Surrogate-model predictions

At the surrogate HSE06 level, interstitial Be paired with a Co_i interstitial in c-BAs shows a charge-conserving binding energy for Be_i(0) + Co_i(0) → Be_i–Co_i(0) of 0.42 eV.